# Neural-network predictions for real and hypothetical materials (not first-principles results)

We ran ML-r2SCAN meta-GGA on Zr5InS4 (R-3m) and found that its stiffness matrix element C44 is 70.2 GPa.
We ran ML-r2SCAN meta-GGA on RbSr(BH4)3 (No. 33) and found that its hole mass parallel to the c-axis is 6.3 m0.
When a Si-on-Se antisite defect (Si_{Se}) in silicon(IV) selenide (No. 122) (Δμ at the growth limit of lowest defect ΔHf) is calculated with ML-r2SCAN with HSE06 band edges (remark: further charges may be stable), the defect formation energy ΔHD,q (q = +1, EF = EV) is 1.57 eV.
We ran ML-r2SCAN meta-GGA on Sr(OH)Br (Pnma) and found that its Fröhlich coupling constant α for electrons is 2.73.
We ran ML-r2SCAN meta-GGA on IrPAs (No. 61) and found that its hole mass parallel to the c-axis is 0.56 m0.
When Ba-122 (No. 139) is calculated with ML-r2SCAN meta-GGA, the resistivity–mean free path product along the best axis is 193 ×10⁻¹⁶ Ω m².
When barium bromochloride (No. 8) is calculated with ML-r2SCAN+rVV10 shifted to the HSE06 gap, the optical birefringence (λ → ∞) is 0.0223.
We ran ML-r2SCAN+rVV10 on NiAl(110) on a BeO(11−20) substrate and found that its equilibrium interface separation deq is 2.23 Å.
We ran ML-r2SCAN meta-GGA on NbNi9In2 (No. 123) and found that its unscreened free-carrier plasma energy ħω_p is 2.53 eV.
When Tl2SnSe5 (I4/mcm) is calculated with ML-r2SCAN+rVV10, the elastic modulus is 36.8 GPa.
When Sc6SiSe5 (No. 12) is calculated with ML-r2SCAN meta-GGA, the reflectance (λ = 550 nm) is 25.8 %.
When SmFe21Si9Sn7Ir2 (No. 2) is calculated with ML-r2SCAN meta-GGA, the lowest plasmon frequency is 18.3 eV.